Surrogate-model predictions

crystal	symmetry	case	method	migration barrier [eV]
Y3Al5O12	Ia-3d	interstitial Fe diffusion, garnet, neutral	ML-predicted r²SCAN	0.46
GaN	P63mc	N-vacancy-assisted migration of N-site Se, wurtzite, +2 charge state	surrogate HSE06	4.37
Al2O3	C2/m	interstitial Ta diffusion, θ-phase, +1 charge state	surrogate r²SCAN	0.95
TiO2	I41/amd	Br migration by the vacancy mechanism, anatase, on O's site, paired with a vacancy of O, charge +3	ML-estimated HSE06	2.01
SiC	P63mc	C-vacancy-assisted migration of C-site Lu, 4H, +3 charge state	ML-predicted r²SCAN	5.44
ZnTe	F-43m	Zn-vacancy-assisted migration of Zn-site La, zinc-blende, -1 charge state	ML-r²SCAN	1.66
C	Fd-3m	C-vacancy-assisted migration of C-site Zn, diamond-cubic, -1 charge state	ML-estimated r²SCAN	8.07
TiC	Fm-3m	Ti-vacancy-assisted migration of Ti-site Ag, rock-salt	estimated r²SCAN	4.98
ZrSiO4	I41/amd	interstitial As diffusion, zircon-type, -1 charge state	surrogate r²SCAN	0.61
ZrO2	P42/nmc	interstitial Mo diffusion, tetragonal, +3 charge state	surrogate r²SCAN	2.45
CaF2	Fm-3m	Br migration by the vacancy mechanism, fluorite-type, on F's site, paired with a vacancy of F, charge -1	ML-HSE06	2.93
CdTe	F-43m	Sn migration by the interstitial mechanism, zinc-blende, charge 0	ML-estimated r²SCAN	0.62
ZnO	P63mc	interstitial Co diffusion, wurtzite, +1 charge state	surrogate r²SCAN	0.77
MgO	Fm-3m	Ge migration by the vacancy mechanism, rock-salt, on Mg's site, paired with a vacancy of Mg, charge 0	estimated r²SCAN	2.59